Values estimated by a neural network for possibly hypothetical materials (not first-principles results):

Formula & Space group & Case & Functional & Remark & Result \\
\hline
a-Zr0.52Hf0.21Al0.15Si0.12O0.864N0.707 & - & - & ML-r²SCAN & a learned potential made the glass & static dielectric constant 22.4 \\
Ba15SrCa2Al13 & C2/m & (101) surface & ML-r²SCAN & - & work function 2.38 eV \\
La5Y5Al2Ga2As2 & #140 & - & ML-r²SCAN & - & estimated band gap 0.00 eV \\
ordered ScOI0.5Cl0.5 & #12 & - & ML-r2SCAN+rVV10 & - & electron effective mass 2.54 electron masses \\
MgBe4Te5 & #160 & (11-20) facet & ML-r2SCAN+rVV10 & - & ionization energy 5.48 eV \\
Hf3Mg3N & Fd-3m & Mg migration by the interstitial mechanism, path: the easiest & ML-r2SCAN on a learned potential's paths & - & migration barrier 0.32 eV \\
amorphous 37.1Al2O3–48.5SiO2–14.4La2O3 (mol%) & - & - & ML-r2SCAN+rVV10 & a learned potential made the glass & density 3.61 g/cm³ \\
Cs2MgInRu2Rh2 & #119 & - & ML-r²SCAN & without LO-TO splitting & highest zone-center phonon 296 cm⁻¹ \\
V3Sb on BAs(001) & - & - & ML-r²SCAN & - & interface energy 1.19 J/m² \\
Ag3AsSe4 & #215 & (3 3 1) facet & an ML model of the study of adsorption in HSE06 (starting from r2SCAN's structures) & - & adsorption energy of O by HSE06 2.10 eV \\
NaTaO3(120)/Ag(111) interface & - & - & ML-r2SCAN+rVV10 & this method failed a lab check & work of separation 0.46 J/m² \\
amorphous C49La47Sr4 oxynitride with 22% N & - & - & ML-r²SCAN & a learned potential made the glass & estimated gap with tail states 3.26 eV \\
NaVFeSi2O8 & #2 & - & ML-r2SCAN+U & - & electron effective mass 10.8 electron masses \\
amorphous N46S42C12 at 2.861 g/cm³ & - & - & ML-r²SCAN & a learned potential made the glass & static dielectric constant 8.5 \\
CdSnGeO5 & #15 & 300 K & ML-r²SCAN & - & isotopically pure lattice thermal conductivity 2.62 W/(m K) \\
Os3I10 & #1 & - & ML-HSE & - & formation energy -0.04 eV per atom \\
a-As16Si7S77 & - & - & an ML model of a learned potential & - & density 2.26 g/cm³ \\
P-3m1 La2O3(0001) on R-3m Sr3V2O8(0001) & - & - & ML-r2SCAN+rVV10 with HSE06 band edges & - & valence offset (film less substrate) 0.94 eV \\
Li4P2O7 & #2 & - & ML-r²SCAN & without LO-TO splitting & highest zone-center phonon 1186 cm⁻¹ \\
amorphous Zn58Ni28W14 oxide & - & - & ML-r2SCAN with HSE06's shift & a learned potential made the glass; this method failed a lab check & estimated Tauc gap 3.49 eV \\
a-S36Ge23Se14Te27 & - & - & ML-r2SCAN+rVV10 & a learned potential made the glass & density 3.95 g/cm³ \\
Sc2TaCo3 & #65 & cobalt–tantalum anti-site defect pair, charge: 0 & ML-r²SCAN & - & energy to exchange two nearby atoms 1.60 eV \\
TcP3(100) (Pnma) with a ZnAl2Se4(100) (I-4) overlayer & - & - & ML-r2SCAN+rVV10 with HSE06 band edges & - & valence offset (film less substrate) -0.87 eV \\
Na3ScTl3In & P4/nmm & - & ML-r²SCAN & - & bulk modulus 27.1 GPa \\
α-Ge3N4 & - & interstitial Ge & ML-r2SCAN with HSE06 band edges & further charges may be stable & transition level above valence band (0/-1) 3.44 eV \\
Eu5Pb3 & #140 & (1 0 2) facet & ML-r²SCAN & - & work function 3.09 eV \\
TaAgTeS2 & #148 & - & ML-r²SCAN & - & electronic permittivity by r2SCAN 15.3 \\
BaThBr6 & Pmma & - & ML-r2SCAN+rVV10 & - & electron effective mass 14.1 electron masses \\
KI(110) (Fm-3m) with a PtS2(0001) (P-3m1) overlayer & - & - & ML-r2SCAN+rVV10 with HSE06 band edges & - & valence offset (film less substrate) 0.36 eV \\
CsRbLiI3 & Cmcm & - & ML-r2SCAN+rVV10 & - & static dielectric constant 6.19 \\
Ca3Ni2Ru2P4 & #164 & - & ML-HSE & - & estimated band gap 0.00 eV \\
Fe8SbN7 & #216 & S incorporated on the Sb sublattice & ML-HSE & further charges may be stable & transition level above valence band (+1/0) 1.12 eV \\